Source of all values: a machine-learned model estimating the named method's output, not calculations or measurements. Some random noise has been added.

This section concerns a single B adatom adjacent to the F-on-S substitution in monolayer WS2, whose binding energy (energy released when two neutral defects form a neutral pair) in surrogate HSE is 3.8 eV.
Based on surrogate HSE, the binding energy Eb for neutral defects (> 0 is attractive) for the Li–Ni complex (Li_Sc–Ni_i) in cubic Sc2O3 (Ia-3) is estimated at about 5.7 eV.
Method: surrogate HSE; property: binding energy (positive if they attract) (between neutral defects); structure: the (Feᵢ–Agᵢ) defect complex in ceria (cerium dioxide); value: 0.8 eV.
With exchange and correlation described by surrogate HSE, the E$_b$ (energy released on pairing) for neutral pair from neutral constituents for a vacant silicon site next to substitutional molybdenum on the silicon site (VSi–MoSi) in sinoite (Si$_2$N$_2$O) is about 4.8 eV.
We consider strontium replacing aluminum paired with titanium in an interstitial position in alpha-alumina (R-3c, No. 167), for which the surrogate HSE binding energy (positive if they attract) (between neutral defects) is 7.3 eV.
Based on surrogate HSE, the E_bind (positive = bound) for neutral pair from neutral constituents for a sulfur vacancy adjacent to an aluminum-on-zinc substitution in zinc blende ZnS (F-43m, No. 216) is estimated at 0.76 eV.
